Properties predicted by machine learning for possibly hypothetical materials (not first-principles results).

Ga(010) on YOF(0001) (rhombohedral oxyfluoride structure) by ML-r²SCAN+rVV10 (remark: this method failed a lab check) -> metal–substrate work of adhesion W_a (not exceeding 2σ_metal) 0.330 J/m^2
Mo(110)/O-terminated PtCoO2(01−11) (delafossite type) by ML-r²SCAN+rVV10 (remark: this method failed a lab check) -> metal–substrate work of adhesion W_a (not exceeding 2σ_metal) 3.78 J/m^2
Rh(111) on Ti-ended Ti3SiC2(0001) (312 MAX structure) by ML-r²SCAN+rVV10 (remark: this method failed a lab check) -> metal–substrate work of adhesion W_a (not exceeding 2σ_metal) 5.6 J/m^2
TiAl(101)/MoN(0001) (δ-MoN type) by ML-r²SCAN+rVV10 (remark: this method failed a lab check) -> metal–substrate work of adhesion W_a (not exceeding 2σ_metal) 4.24 J/m^2
Cr(110)/ZnAl2O4(001) (spinel type) by ML-r²SCAN+rVV10 (remark: this method failed a lab check) -> metal–substrate work of adhesion W_a (not exceeding 2σ_metal) 1.43 J/m^2
W(110) on Ga-ended Ti2GaC(0001) (211 MAX structure) by ML-r²SCAN+rVV10 (remark: this method failed a lab check) -> metal–substrate work of adhesion W_a (not exceeding 2σ_metal) 4.45 J/m^2
Pb(111)/MgF2(101) (rutile type) by ML-r²SCAN+rVV10 (remark: this method failed a lab check) -> metal–substrate work of adhesion W_a (not exceeding 2σ_metal) 0.283 J/m^2
RuAl(110)/Y2SiO5(−111) (X2 oxyorthosilicate type) by ML-r²SCAN+rVV10 (remark: this method failed a lab check) -> metal–substrate work of adhesion W_a (not exceeding 2σ_metal) 1.26 J/m^2
Mo(110)/N-terminated TaN(0001) (tungsten carbide structure) by ML-r²SCAN+rVV10 (remark: this method failed a lab check) -> metal–substrate work of adhesion W_a (not exceeding 2σ_metal) 5.9 J/m^2
RuAl(110)/SnO2(101) (rutile type) by ML-r²SCAN+rVV10 (remark: this method failed a lab check) -> metal–substrate work of adhesion W_a (not exceeding 2σ_metal) 2.59 J/m^2
CoAl(110)/TaC(110) (rock salt type) by ML-r²SCAN+rVV10 (remark: this method failed a lab check) -> metal–substrate work of adhesion W_a (not exceeding 2σ_metal) 4.04 J/m^2
Pb(111) on NbN(001) (rock salt structure) by ML-r²SCAN+rVV10 (remark: this method failed a lab check) -> metal–substrate work of adhesion W_a (not exceeding 2σ_metal) 0.93 J/m^2
Pb(001)/Pt2Si(100) (ThH2 type) by ML-r²SCAN+rVV10 (remark: this method failed a lab check) -> metal–substrate work of adhesion W_a (not exceeding 2σ_metal) 0.92 J/m^2
Rh(001)/Ti-terminated Ti3AlC2(0001) (312 MAX type) by ML-r²SCAN+rVV10 (remark: this method failed a lab check) -> metal–substrate work of adhesion W_a (not exceeding 2σ_metal) 6.0 J/m^2
TiAl(101)/Li2SiO3(100) (lithium metasilicate type) by ML-r²SCAN+rVV10 (remark: this method failed a lab check) -> metal–substrate work of adhesion W_a (not exceeding 2σ_metal) 0.67 J/m^2
TiAl(101) on LaScO3(100) (orthorhombic perovskite structure) by ML-r²SCAN+rVV10 (remark: this method failed a lab check) -> metal–substrate work of adhesion W_a (not exceeding 2σ_metal) 1.77 J/m^2
Nb(110)/LiF(001) (rock salt type) by ML-r²SCAN+rVV10 (remark: this method failed a lab check) -> metal–substrate work of adhesion W_a (not exceeding 2σ_metal) 0.414 J/m^2
K(110)/In2O3(01−12) (corundum structure) by ML-r²SCAN+rVV10 (remark: this method failed a lab check) -> metal–substrate work of adhesion W_a (not exceeding 2σ_metal) 0.307 J/m^2
CuZn(110)/PdCoO2(01−12) (delafossite type) by ML-r²SCAN+rVV10 (remark: this method failed a lab check) -> metal–substrate work of adhesion W_a (not exceeding 2σ_metal) 1.97 J/m^2
Sn(100) on N-ended Ta2N(11−21) (ε-Fe2N structure) by ML-r²SCAN+rVV10 (remark: this method failed a lab check) -> metal–substrate work of adhesion W_a (not exceeding 2σ_metal) 1.18 J/m^2
Li(110)/HfSiO4(101) (zircon type) by ML-r²SCAN+rVV10 (remark: this method failed a lab check) -> metal–substrate work of adhesion W_a (not exceeding 2σ_metal) 1.20 J/m^2
Rh(001)/Pd2Si(0001) (Fe2P type) by ML-r²SCAN+rVV10 (remark: this method failed a lab check) -> metal–substrate work of adhesion W_a (not exceeding 2σ_metal) 3.95 J/m^2
Mg(0001)/Sn-terminated CaSnO3(010) (orthorhombic perovskite type) by ML-r²SCAN+rVV10 (remark: this method failed a lab check) -> metal–substrate work of adhesion W_a (not exceeding 2σ_metal) 1.47 J/m^2
Mg(0001) on RuO2(100) (rutile structure) by ML-r²SCAN+rVV10 (remark: this method failed a lab check) -> metal–substrate work of adhesion W_a (not exceeding 2σ_metal) 1.53 J/m^2
Pt(111)/Mo2C(111) (ζ-Fe2N type) by ML-r²SCAN+rVV10 (remark: this method failed a lab check) -> metal–substrate work of adhesion W_a (not exceeding 2σ_metal) 4.12 J/m^2
Al(001)/AlF3(01−12) (rhombohedral trifluoride type) by ML-r²SCAN+rVV10 (remark: this method failed a lab check) -> metal–substrate work of adhesion W_a (not exceeding 2σ_metal) 0.337 J/m^2
Au(111)/BiOCl(001) (matlockite type) by ML-r²SCAN+rVV10 (remark: this method failed a lab check) -> metal–substrate work of adhesion W_a (not exceeding 2σ_metal) 0.390 J/m^2
Pt(111) on VN(110) (rock salt structure) by ML-r²SCAN+rVV10 (remark: this method failed a lab check) -> metal–substrate work of adhesion W_a (not exceeding 2σ_metal) 3.52 J/m^2
Be(0001)/Mo2C(111) (ζ-Fe2N type) by ML-r²SCAN+rVV10 (remark: this method failed a lab check) -> metal–substrate work of adhesion W_a (not exceeding 2σ_metal) 3.08 J/m^2
TiN(001)/In2O3(0001) (corundum structure) by ML-r²SCAN+rVV10 (remark: this method failed a lab check) -> metal–substrate work of adhesion W_a (not exceeding 2σ_metal) 1.32 J/m^2
Cu(111)/NbC(001) (rock salt type) by ML-r²SCAN+rVV10 (remark: this method failed a lab check) -> metal–substrate work of adhesion W_a (not exceeding 2σ_metal) 2.37 J/m^2
Co(0001)/HfSiO4(101) (zircon type) by ML-r²SCAN+rVV10 (remark: this method failed a lab check) -> metal–substrate work of adhesion W_a (not exceeding 2σ_metal) 1.35 J/m^2